{"formula": "hexagonal MgTe(101̄0)/orthorhombic InGaN₂(100) [wurtzite (11-20)]", "xc": "ML-r²SCAN+rVV10 with HSE06 band edges", "valence offset (film less substrate) [eV]": 0.33}
{"formula": "cubic NaCl(100)/rhombohedral Sr₂NBr(0001), coincidence cell 2", "xc": "ML-r²SCAN+rVV10 with HSE06 band edges", "valence offset (film less substrate) [eV]": -2.15}
{"formula": "tetragonal SnF₄(001)/rhombohedral CaPtF₆(101̄1)", "xc": "ML-r²SCAN+rVV10 with HSE06 band edges", "valence offset (film less substrate) [eV]": -3.66}
{"formula": "orthorhombic SrCaSn(101)/hexagonal CdS(112̄0)", "xc": "ML-r²SCAN+rVV10 with HSE06 band edges", "valence offset (film less substrate) [eV]": 1.89}
{"formula": "SiC(100) (F4̄3m)/cubic InP(100)", "xc": "ML-r²SCAN+rVV10 with HSE06 band edges", "valence offset (film less substrate) [eV]": -0.62}
{"formula": "tetragonal HfSiO₄(110)/cubic CaF₂(110), coincidence cell 3", "xc": "ML-r²SCAN+rVV10 with HSE06 band edges", "valence offset (film less substrate) [eV]": 1.80}
{"formula": "P21/m ZrSe3(001) on I-42d AgAlS2(110)", "xc": "ML-r²SCAN+rVV10 with HSE06 band edges", "valence offset (film less substrate) [eV]": 0.60}
{"formula": "orthorhombic Y₃TaO₇(110)/tetragonal InGaAs₂(100) [zincblende (110)], coincidence cell 2", "xc": "ML-r²SCAN+rVV10 with HSE06 band edges", "valence offset (film less substrate) [eV]": -2.97}
{"formula": "orthorhombic LaInO₃(001)/orthorhombic Sb₂S₃(100)", "xc": "ML-r²SCAN+rVV10 with HSE06 band edges", "valence offset (film less substrate) [eV]": -1.46}
{"formula": "Fm-3m CaF2(110) on R-3m RbTbS2(0001)", "xc": "ML-r²SCAN+rVV10 with HSE06 band edges", "remark": "4f levels left out", "valence offset (film less substrate) [eV]": -5.32}
{"formula": "tetragonal ZnF₂(100)/tetragonal Cu₂CdSnS₄(103)", "xc": "ML-r²SCAN+rVV10 with HSE06 band edges", "valence offset (film less substrate) [eV]": -4.04}
{"formula": "Cmcm La3TaO7(001) on I4/m Ba2CaWO6(112)", "xc": "ML-r²SCAN+rVV10 with HSE06 band edges", "valence offset (film less substrate) [eV]": 0.52}
{"formula": "I-42d AgAlTe2(110) on Cmcm SnSe(010)", "xc": "ML-r²SCAN+rVV10 with HSE06 band edges", "valence offset (film less substrate) [eV]": -0.50}
{"formula": "monoclinic LaTaO₄(001)/orthorhombic K₂S₃(110)", "xc": "ML-r²SCAN+rVV10 with HSE06 band edges", "valence offset (film less substrate) [eV]": -2.24}
{"formula": "TiO₂(100) (P4₂/mnm)/orthorhombic Ca₂SiO₄(100)", "xc": "ML-r²SCAN+rVV10 with HSE06 band edges", "valence offset (film less substrate) [eV]": -0.67}
{"formula": "orthorhombic NdRhO₃(100)/orthorhombic CsS(011)", "xc": "ML-r²SCAN+rVV10 with HSE06 band edges", "remark": "4f levels left out", "valence offset (film less substrate) [eV]": 0.24}
{"formula": "F-43m InSb(110) on R-3m RbSmS2(0001)", "xc": "ML-r²SCAN+rVV10 with HSE06 band edges", "remark": "4f levels left out", "valence offset (film less substrate) [eV]": -0.25}
{"formula": "R-3m Sb2Te3(0001) on Cmcm BaPtS2(010)", "xc": "ML-r²SCAN+rVV10 with HSE06 band edges", "valence offset (film less substrate) [eV]": 0.11}
{"formula": "P63mc CdS(11-20) on I41/a SrMoO4(001), fit 2", "xc": "ML-r²SCAN+rVV10 with HSE06 band edges", "valence offset (film less substrate) [eV]": 2.02}
{"formula": "rhombohedral CdCl₂(0001)/cubic LiF(100)", "xc": "ML-r²SCAN+rVV10 with HSE06 band edges", "valence offset (film less substrate) [eV]": 0.74}
{"formula": "rhombohedral Ge₄As₂Te₇(0001)/hexagonal Ba₄Ta₂O₉(0001), coincidence cell 2", "xc": "ML-r²SCAN+rVV10 with HSE06 band edges", "valence offset (film less substrate) [eV]": 0.75}
{"formula": "tetragonal AgYTe₂(100)/cubic MgAl₂O₄(100)", "xc": "ML-r²SCAN+rVV10 with HSE06 band edges", "valence offset (film less substrate) [eV]": 4.42}
{"formula": "P3121 Te(10-10) on Pnma Ca2GeO4(101)", "xc": "ML-r²SCAN+rVV10 with HSE06 band edges", "valence offset (film less substrate) [eV]": 2.28}
{"formula": "F-43m ZnTe(110) on Fm-3m K2PtCl6(110)", "xc": "ML-r²SCAN+rVV10 with HSE06 band edges", "valence offset (film less substrate) [eV]": 2.39}
{"formula": "cubic BN(111)B/orthorhombic LaInO₃(100)", "xc": "ML-r²SCAN+rVV10 with HSE06 band edges", "valence offset (film less substrate) [eV]": 1.82}
{"formula": "cubic ZnTe(110)/rhombohedral ZnGeO₃(0001)", "xc": "ML-r²SCAN+rVV10 with HSE06 band edges", "valence offset (film less substrate) [eV]": 2.37}
{"formula": "Fm-3m Li2S(110) on Fd-3m ZnAl2S4(110), fit 2", "xc": "ML-r²SCAN+rVV10 with HSE06 band edges", "valence offset (film less substrate) [eV]": 0.51}
{"formula": "P4/nmm SrHBr(001) on R-3 CaSnO3(0001)", "xc": "ML-r²SCAN+rVV10 with HSE06 band edges", "valence offset (film less substrate) [eV]": -1.26}
{"formula": "P-3m1 SnS2(0001) on Fd-3m Ge(111)", "xc": "ML-r²SCAN+rVV10 with HSE06 band edges", "valence offset (film less substrate) [eV]": -1.56}
{"formula": "cubic SrF₂(111)/hexagonal BN(0001)", "xc": "ML-r²SCAN+rVV10 with HSE06 band edges", "valence offset (film less substrate) [eV]": -2.73}
{"formula": "Pnma CaZrO3(001) on Fd-3m Si(110), fit 2", "xc": "ML-r²SCAN+rVV10 with HSE06 band edges", "valence offset (film less substrate) [eV]": -4.02}
{"formula": "Pm-3m ScF3(110) on I-42d AgGaS2(101)", "xc": "ML-r²SCAN+rVV10 with HSE06 band edges", "valence offset (film less substrate) [eV]": -5.24}